Surrogate-model predictions

1. Ni3B(010)/BaH2(001) interface: ML-predicted r²SCAN+rVV10 (remark: this method failed a lab check: work of separation) work of separation (WoS) 1.99 J/m²
2. Ta3Al2C(110)/tetragonal YSi2(001) interface: ML-predicted r²SCAN+rVV10 work of separation (WoS) 3.28 J/m²
3. Ta2N(11-2-1)/MoB2(10-11) interface: ML-predicted r²SCAN+rVV10 work of separation (WoS) 4.55 J/m²
4. V(100)/Pt(110) interface: ML-predicted r²SCAN+rVV10 work of separation (WoS) 6.07 J/m²